α-In2Se3 monolayer (tetrahedral In down)/TaN (100) interface; ML-r2SCAN+rVV10; unrelaxed work of separation: 2.85 J/m²
monolayer MoSSe (S side down) on As(01-12); ML-r2SCAN+rVV10; unrelaxed work of separation: 0.39 J/m²
arsenene monolayer/Cd (0001) interface; ML-r2SCAN+rVV10; unrelaxed work of separation: 0.44 J/m²
MoSe2 monolayer/Ag (110) interface; ML-r2SCAN+rVV10; unrelaxed work of separation: 0.77 J/m²
GaTe monolayer/Y (0001) interface; ML-r2SCAN+rVV10; unrelaxed work of separation: 3.02 J/m²
MoS2 monolayer/NiAl (110) interface; ML-r2SCAN+rVV10; unrelaxed work of separation: 0.82 J/m²
monolayer HfS2 on Cu(111); ML-r2SCAN+rVV10; unrelaxed work of separation: 0.96 J/m²
GeSe monolayer/Co (10-10) interface; ML-r2SCAN+rVV10; unrelaxed work of separation: 3.07 J/m²